triclinic CaNi$_3$As$_2$P$_2$O$_{14}$ [P$\bar{1}$] was studied in ML-r2SCAN+U and HSE06, where its static dielectric constant equals 9.3.